Estimated by a model fitted to DFT

At the ML-HSE06 level, an interstitial Mn atom as a nearest neighbour of an interstitial Li atom in wurtzite ZnO (remark: shallow levels aren't counted) shows a (+4/+3) level measured from the valence band maximum of 0.23 eV.
According to ML-HSE06, lutetium on the hafnium site next to a V_Hf vacancy in monoclinic HfO2 (remark: shallow levels aren't counted) has a transition level above valence band (-1/-3) of 2.18 eV.